Estimated by a model fitted to DFT

According to ML-estimated r2SCAN+rVV10, a film of P6/mmm YB2(10-11) on Pnma TlAgTe(100) (remark: this method failed a lab check: work of separation) has an interfacial work of separation of 1.38 J m⁻².
At the ML-estimated r2SCAN+rVV10 level, a film of P-3m1 Er2O2Se(0001) on P6_3mc ZnO(0001)B shows an interfacial work of separation of 1.61 J m⁻².
According to ML-estimated r2SCAN+rVV10, P212121 BaSiO3(001) on Pnnm FeSe2(001) has an interfacial work of separation of 0.94 J m⁻².
According to ML-estimated r2SCAN+rVV10, a film of Cmmm BiTi8O7(010) on Fm-3m Ir2P(100) has an interfacial work of separation of 3.83 J m⁻².